LuNi₂CuIn₂ (space group #136) | ML-DFT (PBEsol) | intrinsic resistivity at 300 K 16.2 μΩ·cm
Ti₂GaB₂ (space group #187) | ML-r2SCAN meta-GGA | intrinsic resistivity at 300 K 15.4 μΩ·cm